Approximate values from a learned model for real and hypothetical materials:

Formula	Space group	Theory	Bulk/shear modulus ratio
triclinic W<sub>2</sub>Ag<sub>2</sub>O<sub>7</sub>	P-1	ML-DFT-r2SCAN	3.04
Ba3HfS5	I4/mmm	ML-r²SCAN+rVV10	1.83
hexagonal Cu<sub>3</sub>Li<sub>4</sub>	P6/mmm	ML-DFT-r2SCAN	2.05
G-phase Co<sub>16</sub>Hf<sub>6</sub>Ge<sub>7</sub>	-	ML-DFT-r2SCAN	1.72
tetragonal Pt<sub>2</sub>PdZn<sub>3</sub>Mg<sub>6</sub>	P4/mmm	ML-DFT-r2SCAN	2.41
tetragonal VTi<sub>10</sub>Sb<sub>5</sub>	I422	ML-DFT-r2SCAN	1.96
monoclinic C<sub>12</sub>H<sub>18</sub>MoS<sub>6</sub>	Pm	ML-r²SCAN+rVV10	2.01
hexagonal Mg<sub>11</sub>Pr	P6<sub>1</sub>22	ML-DFT-r2SCAN	1.59